crystal, symmetry, case, method, remark, result
ZnPd9Y2, #123, -, ML-r²SCAN, -, plasma frequency 3.71 eV
CuZn3Si2Te6, #2, (001) surface, ML-r2SCAN+rVV10, -, surface energy 0.27 J/m²
Si0.53125Ge0.46875/Zn0.4375Cd0.5625S on GaAs(001), -, -, ML-HSE06 with spin–orbit coupling, this method failed a lab check, hole barrier from the first layer into the second 1.64 eV
Rh(001) bonded to Pd2Si(11−21), -, -, ML-r2SCAN+rVV10, this method failed a lab check, work of separation 4.20 J/m²
non-crystalline Zr20.9Hf7.9Al3.1La2.4O65.8, -, -, ML-r²SCAN, a learned potential made the glass, static dielectric constant 21.7
Rh4Zn3, #12, (311) surface, ML-r²SCAN, -, surface energy 1.71 J/m²
CoCuGePd4, #187, -, ML-r²SCAN, -, estimated band gap 0.00 eV
AuCo3Y2, #166, -, ML-r²SCAN, -, energy of formation -0.26 eV per atom
"non-crystalline germanium-silicon-antimony-sulfur (26 at.% Ge, 25 at.% Si, 22 at.% Sb and 27 at.% S)", -, -, ML-r2SCAN+D3, a learned potential made the glass, formation energy -0.10 eV/atom
Sn(100) bonded to Ti2N(111), -, -, ML-r2SCAN+rVV10, this method failed a lab check, work of separation 1.90 J/m²
HfSi on AlGaN2(10-10), -, -, ML-r²SCAN, -, interface energy 1.02 J/m²
Ba6MgSi4Ni, #2, -, ML-r²SCAN, -, energy of formation -0.38 eV per atom